* monoclinic CsIn3(SeO3)2F6 in Cc: ML-r2SCAN meta-GGA predicted volume deformation potential of the band gap aV -2.78 eV